Estimated by a model fitted to DFT

[ML-r2SCAN+rVV10] P4/mmm TaRu(111) on top of Fm-3m NiSi₂(110): ideal work of separation (W_sep) = 4 J m⁻²
[ML-r2SCAN+rVV10] Im-3m Na(110) on top of Pnma Fe₃C(010): ideal work of separation (W_sep) = 1.3 J m⁻²
[ML-r2SCAN+rVV10] Fd-3m NdPt2(110) on P3121 BeF2(10-11) (remark: this method failed a lab check: work of separation): ideal work of separation (W_sep) = 1.1 J m⁻²
[ML-r2SCAN+rVV10] Pm-3m ScPt₃(111) on top of Pm-3m ZrRh₃(110): ideal work of separation (W_sep) = 3.7 J m⁻²